Q: What does ML-r2SCAN+rVV10 with HSE06 band edges give for the cubic PbSe (111)/rhombohedral LiRhO₂ (101̄4) heterointerface?
A: The VBO (PbSe − LiRhO₂) is 0.99 eV.

Q: What does ML-r2SCAN+rVV10 with HSE06 band edges give for R-3m BaGeF6(01-12) on Fddd Ag2SO4(001)?
A: The VBO (BaGeF₆ − Ag₂SO₄) is -3.65 eV.

Task: estimate the ML-r2SCAN+rVV10 with HSE06 band edges result for the cubic AgBr (100)/tetragonal Sr₄P₂O (001) heterointerface.
Answer: VBO (AgBr − Sr₄P₂O) -0.62 eV

Q: What does ML-r2SCAN+rVV10 with HSE06 band edges give for the monoclinic Ta₂O₅ (100)/cubic InAs (110) heterointerface?
A: The VBO (Ta₂O₅ − InAs) is -3.38 eV.

Task: estimate the ML-r2SCAN+rVV10 with HSE06 band edges result for the rhombohedral Ga₂O₃ (011̄2)/tetragonal SnF₄ (001) heterointerface, coincidence cell 2.
Answer: VBO (Ga₂O₃ − SnF₄) 3.28 eV

Task: estimate the ML-r2SCAN+rVV10 with HSE06 band edges result for the cubic KCl (100)/trigonal SnS₂ (0001) heterointerface.
Answer: VBO (KCl − SnS₂) 0.02 eV

Task: estimate the ML-r2SCAN+rVV10 with HSE06 band edges result for the cubic Cu₂O (111)/orthorhombic CaZrO₃ (001) heterointerface.
Answer: VBO (Cu₂O − CaZrO₃) 2.52 eV

Q: What does ML-r2SCAN+rVV10 with HSE06 band edges give for the rhombohedral KLaO₂ (101̄4)/orthorhombic BaMgF₄ (010) heterointerface?
A: The VBO (KLaO₂ − BaMgF₄) is 4.47 eV.

Q: What does ML-r2SCAN+rVV10 with HSE06 band edges give for P63mc BeO(11-20) on Pnma YCuS2(100)?
A: The VBO (BeO − YCuS₂) is -3.07 eV.

Task: estimate the ML-r2SCAN+rVV10 with HSE06 band edges result for the cubic AlSb (110)/tetragonal LaOBr (001) heterointerface.
Answer: VBO (AlSb − LaOBr) 2.75 eV

Task: estimate the ML-r2SCAN+rVV10 with HSE06 band edges result for the tetragonal ThCl₄ (001)/tetragonal HfSiO₄ (110) heterointerface.
Answer: VBO (ThCl₄ − HfSiO₄) 1.25 eV

Task: estimate the ML-r2SCAN+rVV10 with HSE06 band edges result for the hexagonal SrIn₂P₂ (101̄0)/trigonal SiO₂ (101̄0) heterointerface.
Answer: VBO (SrIn₂P₂ − SiO₂) 5.05 eV

Task: estimate the ML-r2SCAN+rVV10 with HSE06 band edges result for the cubic ZnSe (110)/trigonal Ge₂As₂Te₅ (0001) heterointerface.
Answer: VBO (ZnSe − Ge₂As₂Te₅) -1.18 eV

Task: estimate the ML-r2SCAN+rVV10 with HSE06 band edges result for Fm-3m ThO2(110) on Cmcm La3TaO7(001).
Answer: VBO (ThO₂ − La₃TaO₇) -0.47 eV

Task: estimate the ML-r2SCAN+rVV10 with HSE06 band edges result for Pbam Pb3O4(100) on Fd-3m Si(100).
Answer: VBO (Pb₃O₄ − Si) -0.95 eV

Q: What does ML-r2SCAN+rVV10 with HSE06 band edges give for P42/nmc HfO2(101) on Pnma CuSbS2(001), fit 2?
A: The VBO (HfO₂ − CuSbS₂) is -2.58 eV.